non-crystalline S46Si29Te25
functional: ML-r2SCAN+rVV10
remark: a learned potential made the glass
E: 13 GPa

Ca3GaHgInO8Zn (R3m, No. 160)
functional: ML-r2SCAN meta-GGA
heat of formation: -2.2 eV atom⁻¹

Al6MnPd5 (P-4m2, No. 115)
functional: ML-r2SCAN meta-GGA
B0: 152 GPa

TcO5 (Cmmm), (010) surface
functional: ML-RPBE
DFT-RPBE adsorption energy E_ads of S: 1.2 eV

amorphous Si0.7Ga0.3O1.13N0.48 on 4H-SiC
functional: ML-r2SCAN with hybrid band edges
remark: a learned potential made the glass; this method failed a lab check
electron tunneling barrier: 1.2 eV

InP(111)A (F-43m) on CuBr(110) (F-43m)
functional: ML-r2SCAN+rVV10 with HSE06 band edges
valence band offset Ev(InP) − Ev(CuBr): 0.0 eV

CaC2 (P42/mnm), neutral C vacancy, C-rich
functional: ML-r2SCAN meta-GGA
E_f: 2.1 eV

y-O7Si2Y2, fluorine at the oxygen position, growth conditions giving the lowest defect formation energy
functional: ML-r2SCAN with HSE06 band edges
remark: further charges may be stable
defect formation energy at mid-gap: 0.3 eV

Cs11MgO18RaSb3Tb2 (Pnma, No. 62)
functional: ML-r2SCAN, quasi-harmonic to first order
direction-averaged linear expansion coefficient αL(300 K) computed with the r2SCAN functional: 17 10⁻⁶/K

non-crystalline LaOxNy (N/(N+O) = 0.23)
functional: ML-r2SCAN meta-GGA
remark: a learned potential made the glass
low-frequency dielectric constant: 27

β-Al1.25Ga0.75O3/β-In0.25Ga1.75O3 interface, pseudomorphic on β-Al0.25Ga1.75O3(−201)
functional: an ML model of a dielectric-dependent hybrid+SOC
remark: this method failed a lab check
valence band offset Ev(β-Al1.25Ga0.75O3) − Ev(β-In0.25Ga1.75O3): -0.4 eV

YIn on top of SiGe(110)
functional: ML-r2SCAN with HSE06 band edges
remark: this method failed a lab check
electron Schottky barrier: 0.6 eV